Surrogate-model predictions for known or invented materials (not first-principles results)

Task: estimate the ML-r2SCANh result for rhombohedral ordered BaHf0.5Zr0.5N2 (R-3m).
Answer: estimated band gap 0.97 eV

Q: What does ML-r2SCAN give for tetragonal Ca-Zn-Sn compound CaZn4Sn2 (P42/mnm)?
A: The estimated band gap is 0.00 eV.

Q: What does ML-r2SCAN+rVV10 with HSE06 band edges give for Fe(110) on a KBr(001) (rock salt type) substrate?
A: The Schottky barrier to the conduction band is 1.86 eV.

Task: estimate the ML-HSE06 result for monoclinic SeTcF7 (P21).
Answer: estimated band gap 3.26 eV